# Output of a DFT surrogate

Q: What does ML-r²SCAN+rVV10 give for MgGaSbTe (R3m, no. 160)?
A: The m$_h$* is 0.39 mₑ.